Within ML-DFT (r2SCAN), a Va_C× center in tungsten monocarbide in No. 221 is found to have a change of the net moment by a vacancy of -0.002 μB.

Within ML-DFT (r2SCAN), Sr2AuIr4Si3 in No. 115 is found to have an interband ε2 (0.75 eV) of 39.5.

praseodymium orthogallate in No. 167 was studied in ML-r2SCAN shifted to the HSE06 gap, where its onset of direct absorption at 10 per μm equals 6.31 eV.

Within ML-DFT (r2SCAN), Fe8Pt in No. 148 is found to have a cohesive energy of 4.90 eV/atom.

LaVOSe2 in C2/m was studied in ML-DFT (r2SCAN), where its reflectance (650 nm) equals 30.0 %.

Within ML-r2SCAN+rVV10, BiSbO2S in No. 160 is found to have a highest longitudinal phonon frequency at gamma of 561 cm-1.

Within ML-r2SCAN+U, Cu3FeRhO6 in R-3c is found to have a hole mass (along c) of 4.6 m_e.

Within ML-r2SCAN + SOC, Cs2NaAlCl6 in No. 225 is found to have a conduction spin splitting of 0.0 meV.

Within ML-r2SCAN+rVV10, Pm-3m FeRh(111) on Pm-3m LaPb3(110), coincidence cell 3 is found to have a contact potential of 0.91 eV.

Within ML-r2SCAN with HSE06 band edges, a Va_B center in strontium metaborate in No. 53 (in the growth that favours it most) (remark: further charges may be stable) is found to have a formation energy with Fermi level at valence band top (charge 0) of 4.65 eV.

Within ML-DFT (r2SCAN), Y4RuPd2 in No. 166 is found to have a resistivity times mean free path along best axis of 17.4 ×10⁻¹⁶ Ω m².

Within ML-r2SCAN+rVV10 shifted to the HSE06 gap, C9F16O4 in No. 2 is found to have a birefringence at long wavelengths of 0.115.

Within ML-DFT (r2SCAN), ordered Ba0.5Ca0.5IrPb2 in No. 38 is found to have a resistivity times mean free path along best axis of 17.6 ×10⁻¹⁶ Ω m².

Within ML-r2SCAN+rVV10, RbYbCl3 in No. 62 is found to have an elastic constant (C66) of 13.7 GPa.

Rh2(SO4)3 in R-3 (at 300 K) was studied in ML-r2SCAN+U, where its isochoric heat capacity equals 2.10 MJ/(m³ K).

Within ML-hybrid DFT (HSE06), a Va_O center in Li6In3GaCu3O12 in No. 2 (remark: further charges may be stable) is found to have a transition level below conduction band (0/-1) of 0.55 eV.